Estimates for ideal, clean interfaces

| Crystal | Functional | Remark | Work of separation [J/m²] |
|---|---|---|---|
| tetragonal silver aluminum telluride (101) covered by cubic indium monotelluride (110) | surrogate r2SCAN+rVV10 | this method failed a lab check: work of separation | 0.48 |
| Fd-3m C(110) on Fd-3m Ge(110) | surrogate r2SCAN+rVV10 | - | 3.72 |
| Ir(111) on MgO(001) (rock salt structure) | surrogate r2SCAN+rVV10 | this method failed a lab check: a work of adhesion's change between two substrates | 1 |
| F-43m YNiSb(110) on Pa-3 MgSe2(100) | surrogate r2SCAN+rVV10 | - | 1.56 |
| orthorhombic Ru4Si3(001) covered by trigonal tantalum hemicarbide (01-11) | surrogate r2SCAN+rVV10 | - | 4 |
| Pm-3m Ti3InN(111) on I4/mcm Hf2Ge(112) | surrogate r2SCAN+rVV10 | - | 3.52 |
| cubic ytterbium(111) covered by tetragonal V3S(110) | surrogate r2SCAN+rVV10 | - | 1.99 |
| cubic cesium hexachloroplumbate(IV) (111) covered by hexagonal lithium phosphide (0001) | surrogate r2SCAN+rVV10 | - | 1.32 |
| orthorhombic iron diphosphide (101) covered by cubic lead sulfide (100) | surrogate r2SCAN+rVV10 | - | 0.92 |
| orthorhombic lead zirconate (001) covered by tetragonal thorium oxytelluride (001) | surrogate r2SCAN+rVV10 | - | 0.55 |
| C2/m TaAs2(20-1) on P63/mcm Nb5N6(10-12) | surrogate r2SCAN+rVV10 | - | 1.76 |
| monoclinic gadolinium tantalate (010) covered by orthorhombic scandium monosilicide (001) | surrogate r2SCAN+rVV10 | this method failed a lab check: work of separation | 1.28 |
| film of Pt3Sn(111) on palladium silicide (11−21) (Fe2P type) | surrogate r2SCAN+rVV10 | this method has passed no lab check, and failed one on pairs that react | 3.02 |
| tetragonal copper aluminum ditelluride (110) covered by orthorhombic thorium diselenide (101) | surrogate r2SCAN+rVV10 | - | 0.57 |
| F-43m ZnSe(110) on P63/mmc K3P(0001) | surrogate r2SCAN+rVV10 | - | 0.35 |
| cubic yttrium nitride (100) covered by rhombohedral barium hexafluorogermanate (01-12) | surrogate r2SCAN+rVV10 | - | 0.71 |
| hexagonal SrAg5(11-21) covered by hexagonal Ti3Se4(10-10) | surrogate r2SCAN+rVV10 | - | 1.16 |
| titanium dioxide (101) [I4_1/amd] covered by cubic cobalt monosilicide (111) | surrogate r2SCAN+rVV10 | this method failed a lab check: work of separation | 1.34 |
| orthorhombic scandium monogermanide (111) covered by cubic niobium monoxide (100) | surrogate r2SCAN+rVV10 | - | 2.98 |
| Fm-3m Cu(111) on C2/c BiVO4(110) | surrogate r2SCAN+rVV10 | this method failed a lab check: work of separation | 0.86 |
| film of CuAu(101) on calcium titanate (001) (orthorhombic perovskite type) | surrogate r2SCAN+rVV10 | this method failed a lab check: a work of adhesion's change between two substrates | 0.76 |
| tetragonal dimolybdenum nitride (100) covered by cubic tantalum(110) | surrogate r2SCAN+rVV10 | - | 4.65 |
| cubic palladium(111) covered by hexagonal yttrium disilicide (11-20) | surrogate r2SCAN+rVV10 | - | 3.9 |
| cubic thorium mononitride (111) covered by cubic copper(111) | surrogate r2SCAN+rVV10 | - | 3.18 |